# Machine-learning estimates for known or invented materials (not first-principles results)

formula, symmetry, case, theory, defect formation energy [eV]
NaMn4SiS4, Pban, "neutral S vacancy, S-rich", ML-r²SCAN, 3.31
ZnMgSe2, P-4m2, "neutral Se vacancy, selenium chemical potential at its upper limit", ML-HSE06, 4.12
Rb2Li2HfS4, C2/m, "neutral Rb vacancy, Rb-rich", ML-r²SCAN, 3.50
CuAl2As, P21/m, "neutral As vacancy, arsenic chemical potential at its upper limit", ML-r²SCAN, 2.62
Hf4MgGaAg2Ru2, P-6m2, "neutral Mg vacancy, Mg-rich", ML-r²SCAN, 1.44
MnSrO2, Pmc21, "neutral O vacancy, oxygen chemical potential at its upper limit", ML-r²SCAN, 5.24
Pd10Co2Zn12Nb2Sc, Cmcm, "neutral Sc vacancy, scandium chemical potential at its upper limit", ML-r²SCAN, 3.12
Pr4MgO, C2/c, "neutral O vacancy, O-rich", ML-r²SCAN, 6.27